{"formula": "tetragonal InCuSiTe4", "sg": "No. 82", "xc": "ML-HSE06", "estimated band-gap energy [eV]": 1.65}
{"formula": "tetragonal Ag5LiBr8", "sg": "No. 82", "xc": "ML-HSE06", "estimated band-gap energy [eV]": 0.00}
{"formula": "monoclinic GeAsSe3Cl", "sg": "No. 12", "xc": "ML-HSE06+D3", "estimated band-gap energy [eV]": 1.86}
{"formula": "GdO2", "sg": "Pa-3", "xc": "ML-HSE06", "estimated band-gap energy [eV]": 5.17}
{"formula": "cubic Sc8Zr24CN7", "sg": "No. 221", "xc": "ML-HSE06", "estimated band-gap energy [eV]": 0.00}
{"formula": "Pb2TmVO6", "sg": "C2/c", "xc": "ML-HSE06", "remark": "4f levels left out", "estimated band-gap energy [eV]": 3.86}
{"formula": "cubic Mg7Ge2Zn2", "sg": "No. 227", "xc": "ML-HSE06", "estimated band-gap energy [eV]": 0.00}
{"formula": "orthorhombic ZnNd4Te3", "sg": "No. 65", "xc": "ML-HSE06", "remark": "4f levels left out", "estimated band-gap energy [eV]": 0.00}
{"formula": "orthorhombic In4CdTe7", "sg": "No. 31", "xc": "ML-HSE06", "estimated band-gap energy [eV]": 1.50}
{"formula": "orthorhombic Al4TiC3N2", "sg": "No. 44", "xc": "ML-HSE06", "estimated band-gap energy [eV]": 0.48}
{"formula": "rhombohedral Zn3Al12ScAs13S6", "sg": "No. 160", "xc": "ML-HSE06+D3", "estimated band-gap energy [eV]": 1.16}
{"formula": "CsGdMnSe3", "sg": "Cmcm", "xc": "ML-HSE06", "estimated band-gap energy [eV]": 2.96}
{"formula": "rhombohedral W3TiCs2O12", "sg": "No. 166", "xc": "ML-HSE06", "estimated band-gap energy [eV]": 3.70}
{"formula": "monoclinic PtY2SrO6", "sg": "No. 14", "xc": "ML-HSE06", "estimated band-gap energy [eV]": 3.86}
{"formula": "triclinic Th2La4Cs2Ge5Se7", "sg": "No. 1", "xc": "ML-HSE06 with spin-orbit coupling", "estimated band-gap energy [eV]": 0.00}
{"formula": "Li2BaMgTe3", "sg": "C2/m", "xc": "ML-G0W0 with spin-orbit coupling", "estimated band-gap energy [eV]": 3.29}
{"formula": "triclinic Pt7Nd2O18", "sg": "No. 2", "xc": "ML-HSE06", "remark": "4f levels left out", "estimated band-gap energy [eV]": 1.16}
{"formula": "Mg2Ni3Sn", "sg": "Cmmm", "xc": "ML-HSE06", "estimated band-gap energy [eV]": 0.00}
{"formula": "orthorhombic BiSmS3", "sg": "No. 62", "xc": "ML-HSE06", "remark": "4f levels left out", "estimated band-gap energy [eV]": 2.10}
{"formula": "Lu3V7PSiN24", "sg": "P1", "xc": "ML-HSE06", "estimated band-gap energy [eV]": 0.82}
{"formula": "Ca6Ag2N", "sg": "P21/c", "xc": "ML-HSE06", "estimated band-gap energy [eV]": 0.00}
{"formula": "cubic OsYNaH6", "sg": "No. 216", "xc": "ML-HSE06", "estimated band-gap energy [eV]": 4.04}
{"formula": "triclinic In4As2Se3", "sg": "No. 1", "xc": "ML-DD-RSH-CAM with spin-orbit coupling", "estimated band-gap energy [eV]": 1.21}
{"formula": "orthorhombic Ag3BrF2", "sg": "No. 59", "xc": "ML-HSE06", "estimated band-gap energy [eV]": 1.50}
{"formula": "Hf5C6", "sg": "P63/mcm", "xc": "ML-HSE06", "estimated band-gap energy [eV]": 0.00}
{"formula": "monoclinic GaMgNaO3", "sg": "No. 15", "xc": "ML-HSE06", "estimated band-gap energy [eV]": 4.56}
{"formula": "tetragonal Y2CeCs2S6", "sg": "No. 115", "xc": "ML-HSE06", "estimated band-gap energy [eV]": 2.26}
{"formula": "orthorhombic ordered Ba0.5Ca0.5O2", "sg": "No. 62", "xc": "ML-HSE06", "estimated band-gap energy [eV]": 4.66}
{"formula": "rhombohedral AmRbS2", "sg": "No. 166", "xc": "ML-HSE06", "estimated band-gap energy [eV]": 1.37}
{"formula": "SbO(BF4)", "sg": "P21", "xc": "ML-HSE06", "estimated band-gap energy [eV]": 6.27}
{"formula": "triclinic C6H17Br3GeO2P2", "sg": "No. 2", "xc": "ML-HSE06", "estimated band-gap energy [eV]": 4.52}
{"formula": "monoclinic MoVNb2Mg3O11", "sg": "No. 15", "xc": "ML-HSE06", "estimated band-gap energy [eV]": 1.60}